fcc palladium(110) deposited on monoclinic niobium triselenide (001) by ML-r2SCAN+rVV10 → smallest cross-interface atomic separation 2.4 Å
rhodium(111) coating on Ti-terminated titanium tin carbide (0001) by ML-r2SCAN+rVV10 (remark: this method failed a lab check) → interfacial work of adhesion (bounded above by 2γ of the metal) 5 J/m2
La$_2$Cu$_3$Os$_3$F$_{24}$ [#107] by ML-r2SCAN shifted to the HSE06 gap → photovoltaic efficiency limit of a 0.5 μm film from direct optical transitions 7 %
Ca3Pb8Sb [R3m] by ML-r²SCAN → root mean square (RMS) electron velocity on the Fermi surface 5.8 ×10⁵ m/s